{"compound": "Ho2Ni3Sb9(001) surface", "space_group": "Cmcm", "method": "ML-r2SCAN meta-GGA", "surface energy [J/m2]": 0.57}
{"compound": "La3Ru3Zn8(10-10) surface", "space_group": "R-3c", "method": "ML-r2SCAN meta-GGA", "surface energy [J/m2]": 1.15}
{"compound": "MgN2(001) surface", "space_group": "C2/m", "method": "ML-r2SCAN meta-GGA", "surface energy [J/m2]": 0.44}
{"compound": "orthorhombic LuLaO3(101) surface", "method": "ML-r2SCAN meta-GGA", "surface energy [J/m2]": 1.32}
{"compound": "Bi2Cr2O7(010) surface", "space_group": "P-1", "method": "ML-r2SCAN+U", "surface energy [J/m2]": 0.61}
{"compound": "Pd3Ag3Au2(11-20) surface", "space_group": "R3m", "method": "ML-DFT (PBEsol)", "surface energy [J/m2]": 1.36}
{"compound": "CuHf2Te4(111) surface", "space_group": "Fd-3m", "method": "ML-r2SCAN meta-GGA", "surface energy [J/m2]": 0.50}
{"compound": "Ca2MgAuH12(11-20) surface", "space_group": "R3m", "method": "ML-r2SCAN meta-GGA", "surface energy [J/m2]": 0.32}
{"compound": "Cu5Ga3(130) surface", "space_group": "Cmmm", "method": "ML-r2SCAN meta-GGA", "surface energy [J/m2]": 1.05}
{"compound": "Pb2TeSe5", "space_group": "Cmcm", "system": "(021) surface", "method": "ML-r2SCAN+rVV10", "surface energy [J/m2]": 0.25}
{"compound": "Cu3Ag2", "space_group": "R-3m", "system": "(11-26) surface", "method": "ML-r2SCAN meta-GGA", "surface energy [J/m2]": 1.23}
{"compound": "PtGeS(110) surface", "space_group": "P2_13", "method": "ML-r2SCAN meta-GGA", "surface energy [J/m2]": 1.41}
{"compound": "MnCuTeMoO8(10-1) surface", "space_group": "C2", "method": "ML-r2SCAN meta-GGA", "surface energy [J/m2]": 0.51}
{"compound": "AgBiO2(01-12) surface", "space_group": "R-3m", "method": "ML-r2SCAN meta-GGA", "surface energy [J/m2]": 0.29}
{"compound": "KTP-type KVO(PO4)", "system": "(100) face", "method": "ML-r2SCAN meta-GGA", "surface energy [J/m2]": 0.65}
{"compound": "Er3CuAl3Si2", "space_group": "P-62m", "system": "(11-21) surface", "method": "ML-DFT (PBEsol)", "surface energy [J/m2]": 1.42}